Within ML-r2SCAN+rVV10 with HSE06 band edges, InBO3(10-11) [R-3c] grown on BN(110) [F-43m] is found to have a VBO (InBO3 − BN) of -1.55 eV.

R-3m Ba2PCl(0001) on P21/m ZrS3(001) was studied in ML-r2SCAN+rVV10 with HSE06 band edges, where its VBO (Ba2PCl − ZrS3) equals 1.58 eV.

Within ML-r2SCAN+rVV10 with HSE06 band edges, SrCu2O2(100) [I41/amd] grown on CsN3(112) [I4/mcm] is found to have a VBO (SrCu2O2 − CsN3) of 1.95 eV.

Within ML-r2SCAN+rVV10 with HSE06 band edges, CuAlO2(10-10) [P63/mmc] grown on Si3Ge(110) [P-4m2] [diamond structure (100)], lattice match 2 is found to have a VBO (CuAlO2 − Si3Ge) of -1.57 eV.

Within ML-r2SCAN+rVV10 with HSE06 band edges, Mg3Nb6O11(01-12) [P-3m1] grown on Cs2PtCl6(110) [Fm-3m], lattice match 2 is found to have a VBO (Mg3Nb6O11 − Cs2PtCl6) of 2.06 eV.

Within ML-r2SCAN+rVV10 with HSE06 band edges, Bi2OS2(001) [P4/nmm] grown on MgAl2O4(110) [Fd-3m] is found to have a VBO (Bi2OS2 − MgAl2O4) of 2.32 eV.

Within ML-r2SCAN+rVV10 with HSE06 band edges, RbLuO2(10-14) [R-3m] grown on Pr2O2Te(103) [I4/mmm] (remark: 4f levels left out) is found to have a VBO (RbLuO2 − Pr2O2Te) of -2.11 eV.

SnSe2(0001) [P-3m1] grown on CdSe(100) [F-43m] was studied in ML-r2SCAN+rVV10 with HSE06 band edges, where its VBO (SnSe2 − CdSe) equals -0.73 eV.

Within ML-r2SCAN+rVV10 with HSE06 band edges, Pnma GeS(100) on P42/mnm MgH2(100), fit 3 is found to have a VBO (GeS − MgH2) of 2.29 eV.

Within ML-r2SCAN+rVV10 with HSE06 band edges, HfSiO4(101) [I41/amd] grown on RbH(110) [Fm-3m], lattice match 3 is found to have a VBO (HfSiO4 − RbH) of -1.96 eV.

SrZn2As2(0001) [P-3m1] grown on Sc2S3(001) [Fddd] was studied in ML-r2SCAN+rVV10 with HSE06 band edges, where its VBO (SrZn2As2 − Sc2S3) equals 1.39 eV.

Within ML-r2SCAN+rVV10 with HSE06 band edges, P-3m1 Ge2Sb2Te5(0001) on Fm-3m BaO(100) is found to have a VBO (Ge2Sb2Te5 − BaO) of 0.49 eV.

NdPdBi(110) [F-43m] grown on CdSe(110) [F-43m] was studied in ML-r2SCAN+rVV10 with HSE06 band edges (remark: 4f levels left out), where its VBO (NdPdBi − CdSe) equals 1.80 eV.

Within ML-r2SCAN+rVV10 with HSE06 band edges, Fm-3m MgS(100) on I4/mmm Bi2O2Se(112) is found to have a VBO (MgS − Bi2O2Se) of -0.29 eV.

Within ML-r2SCAN+rVV10 with HSE06 band edges, KYS2(10-14) [R-3m] grown on GeSe(001) [Pnma] is found to have a VBO (KYS2 − GeSe) of -1.38 eV.

R-3m RbTmS2(10-14) on Fd-3m C(100) was studied in ML-r2SCAN+rVV10 with HSE06 band edges (remark: 4f levels left out), where its VBO (RbTmS2 − C) equals -0.80 eV.

LaNbO4(22-1) [C2/c] grown on SiGe(110) [F-43m] was studied in ML-r2SCAN+rVV10 with HSE06 band edges, where its VBO (LaNbO4 − SiGe) equals -4.15 eV.

NaYS2(0001) [R-3m] grown on InGaO3(0001) [P63/mmc] was studied in ML-r2SCAN+rVV10 with HSE06 band edges, where its VBO (NaYS2 − InGaO3) equals 3.25 eV.

Within ML-r2SCAN+rVV10 with HSE06 band edges, Pn-3m Ag2O(110) on P-3m1 BaMg2Sb2(0001) is found to have a VBO (Ag2O − BaMg2Sb2) of -0.91 eV.

LaAlO3(01-12) [R-3c] grown on Ga2O3(01-12) [R-3c] was studied in ML-r2SCAN+rVV10 with HSE06 band edges, where its VBO (LaAlO3 − Ga2O3) equals 1.10 eV.

Within ML-r2SCAN+rVV10 with HSE06 band edges, Cu2ZnGeTe4(001) [I-4] grown on BaO(100) [Fm-3m] is found to have a VBO (Cu2ZnGeTe4 − BaO) of 1.51 eV.

BaS(100) [Fm-3m] grown on BiVO4(010) [Pbcn] was studied in ML-r2SCAN+rVV10 with HSE06 band edges, where its VBO (BaS − BiVO4) equals 2.00 eV.

Li2ZrF6(10-10) [P-31m] grown on BP(111)B [F-43m] was studied in ML-r2SCAN+rVV10 with HSE06 band edges, where its VBO (Li2ZrF6 − BP) equals -5.07 eV.

MgSe(100) [Fm-3m] grown on Sb2Se3(100) [Pnma] was studied in ML-r2SCAN+rVV10 with HSE06 band edges, where its VBO (MgSe − Sb2Se3) equals 0.19 eV.

Within ML-r2SCAN+rVV10 with HSE06 band edges, ZnSe(110) [F-43m] grown on BaCl2(001) [Pnma] is found to have a VBO (ZnSe − BaCl2) of 2.07 eV.

Within ML-r2SCAN+rVV10 with HSE06 band edges, I4/mcm TlInSe2(100) on F-43m BeS(110) is found to have a VBO (TlInSe2 − BeS) of 1.08 eV.

Pm-3m CsBr(110) on Fd-3m C(110), fit 2 was studied in ML-r2SCAN+rVV10 with HSE06 band edges, where its VBO (CsBr − C) equals 0.35 eV.

Within ML-r2SCAN+rVV10 with HSE06 band edges, Pmc21 AlGaN2(100) [wurtzite (11-20)] on P63/mmc MoSe2(0001) is found to have a VBO (AlGaN2 − MoSe2) of -1.16 eV.

Within ML-r2SCAN+rVV10 with HSE06 band edges, NiO(100) [Fm-3m] grown on MgSiAs2(001) [I-42d] is found to have a VBO (NiO − MgSiAs2) of -0.98 eV.

RbNdS2(10-14) [R-3m] grown on ZrSiO4(110) [I41/amd] was studied in ML-r2SCAN+rVV10 with HSE06 band edges (remark: 4f levels left out), where its VBO (RbNdS2 − ZrSiO4) equals 3.18 eV.

Fd-3m Si(110) on F-43m ScNiBi(100) was studied in ML-r2SCAN+rVV10 with HSE06 band edges, where its VBO (Si − ScNiBi) equals -0.54 eV.

Pm-3m SrTiO3(100) on P-3m1 AgScSe2(10-10) was studied in ML-r2SCAN+rVV10 with HSE06 band edges, where its VBO (SrTiO3 − AgScSe2) equals -2.43 eV.